MgZr2O5 [No. 63], Mg vacancy diffusion, ion charge: 2, path: the easiest | ML-HSE06 on a learned potential's paths | activation energy for migration 1.4 eV
amorphous Zn51Ni34Al15 oxide | ML-r²SCAN+rVV10 (remark: a learned potential made the glass) | formation energy E_f -1.8 eV atom⁻¹
Zr2O2F3 [No. 5] | ML-DFT (r2SCAN) | shear elastic modulus 72 GPa
Ti4CSb2N(0001) [No. 164] | ML-RPBE | adsorption energy of atomic hydrogen at the GGA-RPBE level -0.7 eV
Li6La2Mg3Fe6Ge7 [No. 194] | ML-DFT (r2SCAN) | formation energy from the elements -0.3 eV atom⁻¹
NaInTeS [No. 15], In_Na, in the growth limit that most favours this defect | ML-r²SCAN+rVV10 with HSE06 band edges (remark: further charges may be stable) | defect formation energy with E_F halfway between the VBM and CBM 0.8 eV
CaScRhIr [F-43m] | ML-DFT (r2SCAN) | formation energy from the elements -0.7 eV atom⁻¹
AgScO2 [No. 9] | ML-hybrid DFT (HSE06) | high-frequency dielectric constant 4.9
FeAl6O9F3 [No. 1] | ML-DFT (r2SCAN) | B_0 205 GPa
Ta2TlBi3O10 [C2/c] | ML-r²SCAN+rVV10 | isotope-pure κ_ph at T = 300 K, averaged over directions (BTE, r2SCAN) 1.4 W/m·K
Er3CuSnS7 [No. 173] | ML-DD-r²SCANH with spin-orbit coupling (remark: 4f levels left out) | estimated band gap 2.7 eV
Ra3GaSbO7 [No. 107] | ML-DFT (r2SCAN) (remark: without LO-TO splitting) | highest phonon wavenumber at q = 0 (without LO–TO splitting) 654 cm-1
Sr3Sc2O6 [No. 139] | ML-DFT (r2SCAN) | r2SCAN-calculated ε_inf 3.8
Y4Zn3In14Sn3N24 [No. 143] | ML-DFT (r2SCAN) | B_0 137 GPa
Nb4CuGe4 [C2/m], (021) surface | ML-DFT (r2SCAN) | surface energy 1.6 J/m2
a-Ba0.13Ge0.14Se0.73 | ML-DFT (r2SCAN) (remark: a learned potential made the glass) | static dielectric constant ε_0 11
BeZnSi2P4 [No. 121], v_P, in the growth limit that most favours this defect | ML-r²SCAN with HSE06 band edges (remark: further charges may be stable) | defect formation energy with E_F halfway between the VBM and CBM 2.5 eV
Sr7Co6Sn23 [No. 164] | ML-DFT (r2SCAN) | shear elastic modulus 33 GPa
AlxGa1−xAs (x = 0.3125)/GaP1−xSbx (x = 0.5) interface grown on GaAs(001) | ML-HSE06 + spin-orbit coupling (remark: this method failed a lab check) | valence band offset E_v(Al0.3125Ga0.6875As) − E_v(GaP0.5Sb0.5) -0.6 eV
Sr2Pt3GaSi4 [No. 115] | ML-DFT (r2SCAN) | shear elastic modulus 48 GPa
LiCaI3 [No. 148] | ML-r²SCAN+rVV10 | formation energy from the elements -1.6 eV atom⁻¹
Rb2AcOsO6 [Fm-3m] | ML-DFT (r2SCAN) | formation energy from the elements -2.0 eV atom⁻¹
Sr2HfO3(100) [No. 71] | ML-DFT (r2SCAN) | surface energy 0.7 J/m2
Tl6GeTe10 [No. 5] | ML-r²SCAN+rVV10 | m_h* 0.7 m_0